These calculated values have been blurred a little, so none is exact

- rutile TiO$_2$ (No. 136), Hf–vacancy pair moving on the Ti sublattice, net charge -4: approximate r²SCAN energy barrier for migration along [0 0 1] 2.24 eV
- cubic BN (No. 216), Si-Si pair (Si$_{\mathrm{B}}$–Si$_{\mathrm{B}}$): approximate HSE binding energy of the complex (energy released on pairing) for n-type limit, E$_F$ = E$_c$ 2 eV
- rhombohedral LaAlO$_3$ (No. 167), interstitial H diffusion, singly positive: approximate r²SCAN energy barrier for three-dimensional migration 0.38 eV
- polar orthorhombic HfO$_2$ (No. 29), Y-Ta pair (Y$_{\mathrm{Hf}}$–Ta$_{\mathrm{Hf}}$): approximate HSE (remark: some electrons of Ta_Hf–Y_Hf(-3) may be the host's own) (-3/-1) level relative to the valence band maximum 6.1 eV